# Learned estimates of DFT results for possibly hypothetical materials (not first-principles results)

1. Ta<sub>6</sub>MnAu<sub>2</sub> in P-62m: ML-DFT-r2SCAN spin polarisation of current 7 %
2. V<sub>6</sub>TaZr<sub>5</sub> in Cmmm: ML-DFT-r2SCAN spin polarisation of current 2 %
3. Ga₂Ir₄NiAl in P4/mmm: ML-DFT-r2SCAN spin polarisation of current 56 %
4. CaCr<sub>2</sub>B<sub>6</sub> in P6/mmm: ML-DFT-r2SCAN spin polarisation of current -5 %